Please note that all values here are machine-learned estimates of the indicated method's results, not actual calculations or measurements. Some random noise has been added.

Result for barium(110) deposited over 5.8e14 boron atoms per square centimetre on thorium dioxide (111) (remark: this method failed a lab check: a work of adhesion's change between two substrates), surrogate r2SCAN+rVV10 level, relaxed interfacial work of separation: about 0.5 J m-2.
[surrogate HSE06 hybrid DFT] The trap binding energy (last interstitial only, all species neutral, positive if trapped) for the Na_i defect added to a vacant site bordered by four Se in substitutional positions in α-Ge is 2.3 eV.
Within the surrogate HSE06 hybrid DFT approximation, the complex binding energy (> 0 is attractive) for neutral pair from neutral constituents for the complex formed by a bismuth-on-arsenic substitution and a nickel interstitial (Bi_As–Ni_i) in cubic boron monoarsenide (F-43m) takes the value 0.2 eV.
Density functional theory with surrogate r2SCAN meta-GGA puts the segregation energy (minimum dopant energy over interface sites minus its energy within the semiconductor) for YGe on silicon(100) with an extra boron atom between lattice sites at the interface (remark: an idealized interface) at about -3.04 eV.
At the surrogate HSE06 hybrid DFT level, the binding energy (positive if they attract) (between neutral defects) for the (Si_O + Na_i) complex in A-La2O3 is 1.6 eV.
For a vacancy of O next to Na on Al's site in rhombohedral LaAlO3 (R-3c), the surrogate HSE06 hybrid DFT pair binding energy for neutral defects (energy released on pairing) is about 6.17 eV.
Surrogate HSE06 hybrid DFT puts the E_bind (> 0 is attractive) for neutral defects for the Sc–Re complex (Sc_i–Re_Ge) in zinc-blende SiGe (F-43m, chemically ordered alloy) at 2.1 eV.
For the defect in diamond-cubic germanium made by adding hydrogen at an interstitial site to a vacancy decorated with two B on adjacent substitutional sites (remark: all defects neutral), surrogate HSE06 hybrid DFT gives the incremental interstitial binding energy as about 3.0 eV.
For C on O's site next to interstitial Au in cubic Y2O3 (Ia-3), the pairing energy for neutral pair from neutral constituents (positive = bound) at the surrogate HSE06 hybrid DFT level of theory is 2.4 eV.
Using surrogate HSE06 hybrid DFT, we find that the association energy for neutral defects (energy released on pairing) for a Se substitutional paired with a Fe interstitial defect (Se_{Ge}–Feᵢ) in diamond-cubic Ge is 1.17 eV.
We report the surrogate r2SCAN+rVV10 work of separation (relaxed, with the impurity staying on whichever surface gives the lower energy) for platinum(001) bonded to strontium molybdate (112) with 4.6 nitrogen atoms per square nanometre in between (remark: this method failed a lab check: a work of adhesion's change between two substrates) as 0.5 J m-2.
